Surrogate-model predictions

I4/mcm CuAl2(211) on Cmcm LaRh(001)
functional: ML-predicted r2SCAN+rVV10
ideal work of separation: 2.7 J m⁻²

Fm-3m ThGe(100) on C2/m Ga2O3(100)
functional: ML-predicted r2SCAN+rVV10
remark: this method failed a lab check: work of separation
ideal work of separation: 0.9 J m⁻²

I41/a BaMoO4(001) on Pm-3m KTaO3(110)
functional: ML-predicted r2SCAN+rVV10
ideal work of separation: 0.8 J m⁻²

I4/mmm Gd2BiO2(001) on Pm-3m SrMg(100)
functional: ML-predicted r2SCAN+rVV10
ideal work of separation: 2 J m⁻²